Calculated results with some random noise added

Q: What does approximate HSE06 give for Mg on Hf's site next to a vacancy of O in HfZrO4 (Pc) (an ordered alloy)?
A: The (-/2-) charge transition level below the CBM is 1.52 eV.

Task: estimate the approximate r²SCAN result for diffusion of interstitial Br in 3C-carborundum (F4̄3m) (1+ charge state) (remark: r2SCAN's barrier changed by -0.31 eV from the smaller supercell to the larger, so it may not be converged in the cell's size; In r2SCAN a form with the displaced host atom further from the guest, or the host further rearranged, lies up to 0.4 eV below the lowest compact form).
Answer: 3D migration barrier 1.5 eV

Q: What does approximate HSE06 give for the (F_O + V_O) complex in quartz (silicon(IV) oxide) (P3₂21) (remark: the host may rearrange around F_O(0))?
A: The pairing energy for neutral defects (positive = bound) is 0.9 eV.

Q: What does approximate HSE06 give for the (F_O + V_N) complex in sinoite (disilicon dinitride oxide) (remark: F_O–v_N(0) can rearrange into a lower defect; F_O–v_N can rearrange into a lower defect)?
A: The (0/-) charge transition level above the VBM is 5 eV.

Q: What does approximate r²SCAN give for diffusion of interstitial Ag in corundum aluminum(III) oxide (R3̄c) (1+ charge state)?
A: The Em in the (0 0 1) plane is 1.71 eV.

Q: What does approximate HSE06 give for Ba on Hf's site next to Lu on Hf's site in monoclinic HfO2 (P21/c) (remark: the host may rearrange around Ba_Hf–Lu_Hf(0); the host may rearrange around Ba_Hf(+1); a lower state of Ba_Hf(+1) may be missing)?
A: The pairing energy for (Ba_Hf–Lu_Hf) (q = 0) formed from Ba_Hf (q = +1) + Lu_Hf (q = -1) (positive = bound) is -0.11 eV.

Q: What does approximate HSE06 give for C on N's site next to Zn on Ga's site in wurtzite GaN (P63mc)?
A: The pairing energy for neutral defects (positive = bound) is 0.76 eV.

Q: What does approximate HSE06 give for the (S_O + Oᵢ) complex in monoclinic gallium sesquioxide (remark: S_O–O_i(+2) has rearranged away from the named sites)?
A: The (2+/0) charge transition level above the VBM is 2.05 eV.